Surrogate-model predictions

Crystal & Method & Remark & Work of separation [J/m²] \\
\hline
GaN(100) [F$\bar{4}$3m] on AlSb(100) [F$\bar{4}$3m] & ML-predicted r2SCAN+rVV10 & - & 3.5 \\
Mo(110) [Im$\bar{3}$m] on K$_2$UO$_4$(001) [I4/mmm] & ML-predicted r2SCAN+rVV10 & this method failed a lab check: work of separation & 0.6 \\
I-4 Ti3Ge(110) on Cmcm ScGe2(010) & ML-predicted r2SCAN+rVV10 & - & 3 \\
Cu$_2$MgSiSe$_4$(010) [Pmn2$_1$] on Bi$_4$O$_7$(010) [P$\bar{1}$] & ML-predicted r2SCAN+rVV10 & - & 0.3 \\
R32 Ni3S2(10-11) on Im-3m Nb(100) & ML-predicted r2SCAN+rVV10 & - & 3.5 \\
NdZn(100) [Pm$\bar{3}$m] on PrHg(100) [Pm$\bar{3}$m] & ML-predicted r2SCAN+rVV10 & - & 2.9 \\
I4/mmm Pa(110) on Pm-3m TiRe(111) & ML-predicted r2SCAN+rVV10 & - & 5.5 \\
ZnTe(111)A [F$\bar{4}$3m] on CsO(010) [Immm] & ML-predicted r2SCAN+rVV10 & - & 0.7 \\
P-3m1 Sb2Te(0001) on R-3m Al4C3(0001) & ML-predicted r2SCAN+rVV10 & this method failed a lab check: work of separation & 0.4 \\
Nb$_5$Te$_4$(100) [I4/m] on PtIn$_2$(110) [Fm$\bar{3}$m] & ML-predicted r2SCAN+rVV10 & - & 0.6 \\
LaFeO$_3$(100) [Pnma] on HgCdTe$_2$(100) [P$\bar{4}$m2] [zincblende (110)] & ML-predicted r2SCAN+rVV10 & - & 0.7 \\
Er(0001) [P6$_3$/mmc] on Ta$_2$N(0001) [P$\bar{3}$1m] & ML-predicted r2SCAN+rVV10 & - & 4.2 \\